A fitted model's guesses for possibly hypothetical materials (not simulated directly):

We ran ML-r2SCAN on PdBiKO3 (space group C2/m) (remark: without LO-TO splitting) and found that its highest-frequency Γ mode without LO–TO splitting is 604 1/cm.